Estimates, from a fitted model

For each compound: ML-estimated band gap E_g [eV]; ML-estimated bulk modulus [GPa]; ML-estimated Debye temperature θ_D [kelvin]; ML-estimated formation enthalpy [eV per atom]; ML-estimated atomic volume [Å^3]
InCd0.02P0.98: 1.4 69 300 -0.35 25
Rb4Sn(PbI4)3 (#62): 1.6 13.6 110 -1.01 44
Ag2Te0.5S0.5: 0.42 57 140 -0.12 21
Li2TeW0.95Mo0.05O6: 4.0 52 330 -1.98 12.3
GeB3: 2.0 141 800 -0.03 10.7
Rb2NbO2F3: 4.4 32.5 230 -3.01 18.0
AgGeInS4: 2.6 36.7 220 -0.54 23
Sr2V2Se2.82S0.18O13: 2.8 49.8 330 -2.04 14.4
Bi0.5Sb1.5Te2S: 0.33 42.3 180 -0.18 30
SmTlTe2: 0.9 31.2 150 -1.18 35
Ba3Er2P3.8Ta0.2S16: 3.0 32.7 240 -1.38 25
Cs2Sn0.98Ga0.02I5.99: 1.2 10.4 98 -1.06 44
Y4Ti(SO)4: 1.0 96 380 -3.03 17.4
Fe2BAs3O12: 3.1 67 430 -1.66 12.2
La4Ni(SbS5)2: 1.3 58 270 -1.59 23
Cs2Ag2GeS4: 3.0 21.5 170 -0.83 28
O0.2Ho0.8Ni0.92Sb: 0.31 106 290 -1.08 19.2
NbP0.06Fe0.94Sb: 0.49 157 380 -0.35 17.3
Ba3Se4: 1.8 35.7 180 -1.98 33
Ba2P2ZnO8 (#14): 6.1 66 360 -2.97 14.9
Sr(AuS)2: 2.4 44.0 150 -0.94 24
Mn4Tl4ZnSe14S: 1.2 34.1 170 -0.47 26
GeO0.94Te0.06: 2.2 41.0 310 -1.30 16.8
HoPtSb (F-43m): 0.16 125 260 -1.29 23